# Learned estimates of DFT results (not first-principles results)

[ML-r²SCAN+U] Mn2OF3 in Pnma, neutral O vacancy, O-rich: energy of formation = 2.7 eV